Note: every value here is a machine-learned estimate of the named method's result; none was calculated or measured. Some random noise has been added.

This section concerns a substitutional Al impurity at the Si site complexed with a substitutional F impurity at the O site in tetragonal HfSiO₄ (No. 141), whose Eb for neutral pair from neutral constituents (energy released on pairing) in ML-predicted DFT-HSE06 is about 6.3 eV.
Note on V2C(111) (ζ-Fe2N structure) coated with Nb(110), with 12.3 atoms/nm² of Mn at the boundary (remark: not checked against measurements): relaxed interfacial work of separation with ML-predicted DFT-r2SCAN is 5.0 J/m².
For the work of separation (relaxed, with the impurity staying on whichever surface gives the lower energy) for CoSi(001) (FeSi structure) coated with Sb(0001), with N at 1.25 monolayer coverage at the boundary (remark: this method has passed no lab check, and failed one on pairs that react), the ML-predicted r2SCAN+rVV10 value is 0.5 J/m².
ML-predicted DFT-HSE06 | the (F_{O} + Ag_{Hf}) complex in hafnon (HfSiO4) | E_bind for neutral pair from neutral constituents (> 0 is attractive) | 5.93 eV
With the ML-predicted r2SCAN+rVV10 functional, the work of separation (relaxed, with the impurity staying on whichever surface gives the lower energy) for a film of Pd(001) on ZrO2(110) (polar orthorhombic hafnia structure) with 2.7e14 P atoms per square centimetre at the interface (remark: this method failed a lab check: a work of adhesion's change between two substrates) works out to about 1.5 J/m².
We report the ML-predicted DFT-HSE06 binding energy (positive if they attract) (between neutral defects) for the V_C–Br_C center in C (Fd-3m, cubic) as about 12.17 eV.
The value we adopt for the ML-predicted DFT-HSE06 E_b for neutral defects (positive = bound) of Pd on Si's site next to interstitial Cl in diamond cubic Si (Fd-3m) is 1.4 eV.
